Values estimated by a neural network for materials that may not exist

ML-DFT (r2SCAN) predicts that a (20-21) slab of TlAs4O6I in P6/mmm, hexagonal has a surface energy of 0.24 J/m².
ML-hybrid DFT (HSE06) predicts that Ba2BiSbO6 in Pmn2_1, orthorhombic has a predicted band gap of 2.82 eV.
ML-r²SCAN+rVV10 predicts that the Pb (110)/MoSe2 monolayer junction has a unrelaxed work of separation of 0.43 J/m².
ML-r²SCAN+rVV10 with HSE06 band edges gives the CaF2 (111)/Cu (111) interface an electron barrier of 3.99 eV.
ML-DFT (r2SCAN) predicts that YZrCo2Al in Imm2, orthorhombic has a formation energy of -0.29 eV per atom.
ML-r²SCAN+U predicts that RaCu6O4 in Pbcn, orthorhombic has a bulk modulus of 54 GPa.
ML-hybrid DFT (HSE06) gives Mg8Pd16TiO55 in P1, triclinic a predicted band gap of 0.64 eV.
ML-hybrid DFT (HSE06) gives Au2InSbSe4 in P1 a predicted band gap of 1.53 eV.
ML-r²SCAN+rVV10 with HSE06 band edges gives GeS (001) deposited on PbSe (110) a valence offset (film less substrate) of -0.23 eV.
ML-r²SCAN+rVV10 predicts that Bi2O(SO3)2 in Pba2, orthorhombic (at 300 K) has an isotopically pure lattice thermal conductivity of 0.99 W/(m K).
ML-DFT (r2SCAN) gives AuHf/amorphous Al2O3, interfacial oxygen 2 nm⁻² (remark: a learned potential made the glass) a unrelaxed work of separation of 2.95 J/m².
ML-HSE06 + SOC predicts that ZnS0.625Te0.375/Hg0.4375Zn0.5625S, pseudomorphic on ZnSe(110) (remark: this method failed a lab check) has a hole barrier from the first layer into the second of 0.67 eV.
ML-r²SCAN+rVV10 with HSE06 band edges predicts that the SnO2 (100)/V (110) interface has an electron barrier of -0.48 eV.
ML-r²SCAN+rVV10 gives a film of Rb2S3 (010) on AlP (110) (remark: this method failed a lab check) a work of separation of 0.56 J/m².
ML-hybrid DFT (HSE06) predicts that Ca5Ge2N6 in C2/m has a predicted band gap of 3.36 eV.
ML-r²SCAN+rVV10 predicts that amorphous ZrO2–SiO2–HfO2 (58 mol% ZrO2, 29 mol% SiO2, 13 mol% HfO2) (remark: a learned potential made the glass) has a formation energy of -3.45 eV/atom.